Surrogate-model predictions

Calculations on a monoclinic TaON(100)/orthorhombic Ca2Sn(001) stack with ML-estimated r2SCAN+rVV10 yield a separation work of 1.39 J/m².